Surrogate-model predictions

{"formula": "Hf5Te4(110) (I4/m)/ZrO2(110) (P21/c) interface", "xc": "ML-predicted r2SCAN+rVV10", "remark": "this method failed a lab check: work of separation", "interfacial work of separation [J/m2]": 1.19}
{"formula": "MnPt(101) (P4/mmm)/ScPt3(100) (Pm-3m) interface", "xc": "ML-predicted r2SCAN+rVV10", "interfacial work of separation [J/m2]": 3.9}
{"formula": "Tb2O2Te(103) (I4/mmm)/InAs(110) (F-43m) interface", "xc": "ML-predicted r2SCAN+rVV10", "interfacial work of separation [J/m2]": 0.57}
{"formula": "NiB(010) (Cmcm)/NaO(10-10) (P-62m) interface", "xc": "ML-predicted r2SCAN+rVV10", "remark": "this method failed a lab check: work of separation", "interfacial work of separation [J/m2]": 1.27}
{"formula": "Ni5Ge3(100) (C2)/SrHCl(001) (P4/nmm) interface", "xc": "ML-predicted r2SCAN+rVV10", "remark": "this method failed a lab check: work of separation", "interfacial work of separation [J/m2]": 0.51}
{"formula": "BaMoO3(100) (Pm-3m)/Rb2S(111) (Fm-3m) interface", "xc": "ML-predicted r2SCAN+rVV10", "remark": "this method failed a lab check: work of separation", "interfacial work of separation [J/m2]": 0.5}
{"formula": "Ti3SiC2(0001) (P63/mmc)/SrTiN2(001) (P4/nmm) interface", "xc": "ML-predicted r2SCAN+rVV10", "remark": "this method failed a lab check: work of separation", "interfacial work of separation [J/m2]": 1}
{"formula": "Fm-3m Co(111) on Fm-3m ScSb(100)", "xc": "ML-predicted r2SCAN+rVV10", "interfacial work of separation [J/m2]": 2.32}